Q: What does ML-r²SCAN give for the Ti₂Ga/Si(111) metal-semiconductor junction, with segregated In?
A: The interfacial energy per unit area (γ_int) is 0.52 J m-2.

Task: estimate the ML-r²SCAN result for Hf5Ga3 on In2AsP(110).
Answer: interfacial energy per unit area (γ_int) -0.28 J m-2

Task: estimate the ML-r²SCAN result for CoSi on AlGaN2(0001).
Answer: interfacial energy per unit area (γ_int) 2.00 J m-2

Task: estimate the ML-r²SCAN result for the Re/ZnO(10-10) metal-semiconductor junction.
Answer: interfacial energy per unit area (γ_int) 2.15 J m-2

Q: What does ML-r²SCAN give for the VH₂/AlN(10-10) metal-semiconductor junction?
A: The interfacial energy per unit area (γ_int) is 2.19 J m-2.

Q: What does ML-r²SCAN give for the LaSi/6H-SiC(0001) metal-semiconductor junction?
A: The interfacial energy per unit area (γ_int) is 1.82 J m-2.

Task: estimate the ML-r²SCAN result for the Ti₃Pd₅/AlGaSb₂(110) metal-semiconductor junction.
Answer: interfacial energy per unit area (γ_int) 0.10 J m-2

Task: estimate the ML-r²SCAN result for the PdSn₄/4H-SiC(0001) metal-semiconductor junction.
Answer: interfacial energy per unit area (γ_int) 1.56 J m-2

Q: What does ML-r²SCAN give for the Nb₃Pb/Ga₂AsSb(001) metal-semiconductor junction?
A: The interfacial energy per unit area (γ_int) is 0.37 J m-2.

Task: estimate the ML-r²SCAN result for the YPt₃/6H-SiC(000-1) metal-semiconductor junction.
Answer: interfacial energy per unit area (γ_int) 0.89 J m-2

Q: What does ML-r²SCAN give for the Hf₂Ni/AlN(0001) metal-semiconductor junction?
A: The interfacial energy per unit area (γ_int) is 1.46 J m-2.

Q: What does ML-r²SCAN give for the TaNi₃/GaP(001) metal-semiconductor junction?
A: The interfacial energy per unit area (γ_int) is 0.86 J m-2.

Q: What does ML-r²SCAN give for NbAu2 on α-Ga2O3(0001)?
A: The interfacial energy per unit area (γ_int) is 0.01 J m-2.

Task: estimate the ML-r²SCAN result for WSi2 on AlSb(110).
Answer: interfacial energy per unit area (γ_int) 1.88 J m-2

Task: estimate the ML-r²SCAN result for Lu3Si5 on AlGaN2(10-10).
Answer: interfacial energy per unit area (γ_int) 0.18 J m-2

Q: What does ML-r²SCAN give for the Pt₃In/InGaAs₂(110) metal-semiconductor junction?
A: The interfacial energy per unit area (γ_int) is 0.29 J m-2.

Q: What does ML-r²SCAN give for the CrB/Si(001) metal-semiconductor junction?
A: The interfacial energy per unit area (γ_int) is 1.88 J m-2.

Task: estimate the ML-r²SCAN result for the RhGa/SiGe(110) metal-semiconductor junction.
Answer: interfacial energy per unit area (γ_int) 0.52 J m-2

Q: What does ML-r²SCAN give for the YB₂/diamond(001) metal-semiconductor junction?
A: The interfacial energy per unit area (γ_int) is 3.54 J m-2.

Q: What does ML-r²SCAN give for the SrGe/CdZnTe₂(001) metal-semiconductor junction?
A: The interfacial energy per unit area (γ_int) is -1.00 J m-2.

Task: estimate the ML-r²SCAN result for the ScGe/GaN(10-10) metal-semiconductor junction.
Answer: interfacial energy per unit area (γ_int) 0.40 J m-2

Task: estimate the ML-r²SCAN result for the LaSi/4H-SiC(0001) metal-semiconductor junction.
Answer: interfacial energy per unit area (γ_int) 1.82 J m-2

Q: What does ML-r²SCAN give for the Zr₃Ga₂/AlGaN₂(10-10) metal-semiconductor junction?
A: The interfacial energy per unit area (γ_int) is 0.21 J m-2.

Q: What does ML-r²SCAN give for the Al/CdZnTe₂(001) metal-semiconductor junction?
A: The interfacial energy per unit area (γ_int) is 0.75 J m-2.

Task: estimate the ML-r²SCAN result for the Hf₃Si₂/Ga₂AsP(001) metal-semiconductor junction.
Answer: interfacial energy per unit area (γ_int) 0.45 J m-2

Task: estimate the ML-r²SCAN result for the PdZn/SiGe(110) metal-semiconductor junction.
Answer: interfacial energy per unit area (γ_int) 0.73 J m-2

Q: What does ML-r²SCAN give for the YPd₃/Ge(110) metal-semiconductor junction?
A: The interfacial energy per unit area (γ_int) is 0.15 J m-2.

Q: What does ML-r²SCAN give for the MoNi₃/AlN(000-1) metal-semiconductor junction?
A: The interfacial energy per unit area (γ_int) is 2.63 J m-2.

Q: What does ML-r²SCAN give for BePd on c-BN(001)?
A: The interfacial energy per unit area (γ_int) is 3.52 J m-2.

Q: What does ML-r²SCAN give for the MgEr/Si(001) metal-semiconductor junction, with segregated S?
A: The interfacial energy per unit area (γ_int) is -1.06 J m-2.

Task: estimate the ML-r²SCAN result for Ti5Si3 on CdZnTe2(110).
Answer: interfacial energy per unit area (γ_int) 0.98 J m-2

Q: What does ML-r²SCAN give for Pt on AlGaN2(0001)?
A: The interfacial energy per unit area (γ_int) is 0.01 J m-2.